Estimated by a model fitted to DFT

{"compound": "InBi(001)/RhTe(10-10) interface", "method": "ML-predicted r2SCAN+rVV10", "work of separation (WoS) [J/m2]": 0.39}
{"compound": "I41/amd Sn(110) on P-6m2 WC(11-20)", "method": "ML-predicted r2SCAN+rVV10", "work of separation (WoS) [J/m2]": 2.68}
{"compound": "Fd-3m YNi2(110) on Pna21 BeSiN2(010)", "method": "ML-predicted r2SCAN+rVV10", "remark": "this method failed a lab check: work of separation", "work of separation (WoS) [J/m2]": 2.74}
{"compound": "VP(10-10)/La₂O₂Te(103) interface", "method": "ML-predicted r2SCAN+rVV10", "remark": "this method failed a lab check: work of separation", "work of separation (WoS) [J/m2]": 0.68}